HgCdSeS (R3m) by ML-HSEsol => optical permittivity ε_opt 7.54
C14H18 (P21/c) by ML-r2SCAN, quasi-harmonic to first order => average linear CTE at 300 K (r2SCAN) 27.0 ppm/°C